Estimates, from a fitted model

For each compound: ML-estimated electrical resistivity [μΩ cm]; ML-estimated Debye characteristic temperature [K]; ML-estimated formation enthalpy [eV atom⁻¹]
Rh4Sn13Sc3 = 76 265 -0.57
Ce8Sn3O8 = 322 275 -2.9
AsIrRh = 79 284 -0.34
CoCeP = 140 324 -1.2
NiCa3N = 48.5 343 -0.58
CoCd3N = 89 259 0.02
CeGe3Pd [P6_3/mmc] = 57 251 -0.71
YbNiGe3 = 44.0 275 -0.54
PbIr2Mg = 20.8 232 -0.17
GeYZn = 80 349 -0.72
Mn6Nd6P17 [I-43m] = 284 372 -0.9
Ti5.08Ge2.776Ga0.1296Al0.0144 = 107 463 -0.69
PdTl3Y3Li6 = 43.0 216 -0.40
Fe4CaSi12 = 158 681 -0.32
Os3Sr2O9 [Im-3] = 353 342 -1.8
Al9Cu2Sr = 19.6 421 -0.20